crystal & space group & functional & result \\
\hline
ZrC/BP (001) contact & - & ML-r²SCAN & interfacial energy 1.1 J/m² \\
Cd5Se4S & I-4 & ML-HSE & predicted VBM–CBM gap 1.6 eV \\